ML-DFT (r2SCAN) gives the (1-10) face of triclinic Mo2As3 (P-1) an electron work function of 4.85 eV.
ML-r2SCAN+rVV10 predicts that BL AgNH3Br (remark: this method failed a lab check) has a work of adhesion (Wad) of 0.325 J m⁻².
ML-r2SCAN+rVV10 with HSE06 band edges gives P63/mmc BaAgP(10-12) on a Pm-3m KMgF3(110) substrate a band offset VBM(BaAgP) − VBM(KMgF3) of 6.89 eV.
ML-r2SCAN+rVV10 gives amorphous La67Ta23Ti10 oxide (remark: a learned potential made the glass) a material density of 6.60 g/cc.
ML-HSE06+SOC gives the InAs/In0.5625Al0.4375As0.625P0.375 interface grown on InP(001) (remark: this method failed a lab check) a band offset CBM(In0.5625Al0.4375As0.625P0.375) − CBM(InAs) of 0.77 eV.
ML-r2SCAN+rVV10 with HSE06 band edges gives W_Se in rhombohedral tungsten diselenide (WSe2) (R3m) (remark: further charges may be stable) a (+1/0) thermodynamic transition level above the valence band edge of 0.52 eV.
ML-r2SCAN+rVV10 gives a-Zr0.51Ta0.35La0.14O2.1 (remark: a learned potential made the glass) a material density of 6.61 g/cc.
ML-DFT (r2SCAN) predicts that Nd3B2N4 (Immm) has a plasma frequency of 2.71 eV.
ML-DFT (r2SCAN) gives the (11-21) face of hexagonal Pd2Ga3Ca4Sr7 (P6/mmm) a surface energy of 0.54 J m⁻².
ML-DFT (r2SCAN) gives the (001) face of tetragonal Pd8Nb (I4/mmm) an electron work function of 4.74 eV.
ML-HSE06 on a learned potential's paths predicts that migration of the Ba vacancy in rhombohedral SnBaSb2S6 (R-3) (ion charge: 2, path: the easiest) has an E_mig of 1.13 eV.
ML-DFT (r2SCAN) predicts that the (010) face of orthorhombic BaSeS2 (Pnnm) has a surface energy of 0.37 J m⁻².
ML-HSE06+SOC predicts that the InP/ZnSe interface grown on InP(001) (remark: this method failed a lab check) has a band offset CBM(ZnSe) − CBM(InP) of 0.30 eV.
ML-DFT (r2SCAN) gives V_N^{0} in orthorhombic calcium tantalum oxynitride (CaTaO2N) (Pmc21) (N-rich regime) a defect formation enthalpy ΔHf of 3.85 eV.
ML-DFT (r2SCAN) gives LuSb2O4I (P4/mmm) a clamped-ion dielectric permittivity ε(∞) of 6.57.
ML-r2SCAN+rVV10 with HSE06 band edges predicts that a P-3m1 Zr5Te6(11-20)/Fd-3m C(110) Schottky contact, coincidence cell 2 (remark: this method failed a lab check) has an Ec − EF at the interface of 4.10 eV.
ML-r2SCAN+rVV10 predicts that the Zn(10-10)/single-layer GeSe junction has an unrelaxed work of separation W_sep of 0.56 J m⁻².
ML-r2SCAN with HSE06's shift predicts that a-Ta0.8Al0.2Ox (remark: a learned potential made the glass; this method failed a lab check) has an estimated Tauc optical gap of 4.74 eV.
ML-r2SCAN+rVV10 predicts that bilayer InSb2Te4Br (remark: this method failed a lab check) has a work of adhesion (Wad) of 0.295 J m⁻².
ML-hybrid DFT (HSE06) predicts that the (10-12) face of 6H-A NiBa3Sb2O9 (from the bulk band edges) has an E_vac − E_VBM of 6.65 eV.
ML-DFT (r2SCAN) predicts that tetragonal CuPt4Ca2Ge3 (P-4m2) has a shear modulus of 22.7 GPa.
ML-HSE06+SOC predicts that the In0.3125Al0.6875As0.75P0.25/ZnSe0.8125Te0.1875 interface grown on GaAs0.1875P0.8125(001) (remark: this method failed a lab check) has a band offset CBM(ZnSe0.8125Te0.1875) − CBM(In0.3125Al0.6875As0.75P0.25) of 0.24 eV.
ML-hybrid DFT (HSE06) predicts that the (211) face of cubic PdBaO3 (Pm-3m) (from the bulk band edges) has an E_vac − E_VBM of 6.58 eV.
ML-hybrid DFT (HSE06) gives the (010) face of triclinic Rb2H7P3O9 (P-1) (from the bulk band edges) an E_vac − E_VBM of 7.84 eV.